Neural-network predictions for known or invented materials (not first-principles results).

With ML-r²SCAN+rVV10 with HSE06 band edges, we obtain for hexagonal Ti (10$\bar{1}$0) on a trigonal MgCl$_2$ (0001) substrate (remark: this method failed a lab check) an electron Schottky barrier of 1.14 eV.

Calculations on CuAu-type NbIr (100) on a monoclinic LuTaO$_4$ (010) substrate with ML-r²SCAN+rVV10 with HSE06 band edges (remark: this method failed a lab check) yield an electron Schottky barrier of 0.94 eV.

Calculations on C2/m CuAl(10-1) on P21/c La2SiO5(010) with ML-r²SCAN+rVV10 with HSE06 band edges (remark: this method failed a lab check) yield an electron Schottky barrier of 1.86 eV.

Calculations on Pm-3m PrHg(110) on P63mc AlN(0001)A, fit 3 with ML-r²SCAN+rVV10 with HSE06 band edges (remark: this method failed a lab check; 4f levels left out) yield an electron Schottky barrier of 2.70 eV.

With ML-r²SCAN+rVV10 with HSE06 band edges, we obtain for cubic TiN (100) on a rhombohedral LaAlO$_3$ (10$\bar{1}$4) substrate (remark: this method failed a lab check) an electron Schottky barrier of 0.76 eV.

With ML-r²SCAN+rVV10 with HSE06 band edges, we obtain for trigonal PtSe$_2$ (0001) on an anti-K2NiF4-type Ca$_4$P$_2$O (001) substrate (remark: this method failed a lab check) an electron Schottky barrier of 1.53 eV.

With ML-r²SCAN+rVV10 with HSE06 band edges, we obtain for hexagonal Ti$_2$AlC (0001) on a tetragonal PrOI (001) substrate (remark: this method failed a lab check; 4f levels left out) an electron Schottky barrier of 0.86 eV.

With ML-r²SCAN+rVV10 with HSE06 band edges, we obtain for hexagonal Hf (10$\bar{1}$1) on a rhombohedral Bi$_2$Te$_2$Se (0001) substrate (remark: this method failed a lab check) an electron Schottky barrier of -0.58 eV.

With ML-r²SCAN+rVV10 with HSE06 band edges, we obtain for R3m NiS(02-21) on R-3c GaF3(10-14) (remark: this method failed a lab check) an electron Schottky barrier of 2.14 eV.

Calculations on antifluorite Rh$_2$P (110) on a cubic CrN (100) substrate with ML-r²SCAN+rVV10 with HSE06 band edges (remark: this method failed a lab check) yield an electron Schottky barrier of 0.59 eV.

With ML-r²SCAN+rVV10 with HSE06 band edges, we obtain for TiSi$_2$ (021) [Cmcm] on a hexagonal MoS$_2$ (0001) substrate (remark: this method failed a lab check) an electron Schottky barrier of 0.63 eV.

Calculations on 3C-Ag (100) on an α-Li$_3$N (10$\bar{1}$0) substrate with ML-r²SCAN+rVV10 with HSE06 band edges (remark: this method failed a lab check) yield an electron Schottky barrier of 0.95 eV.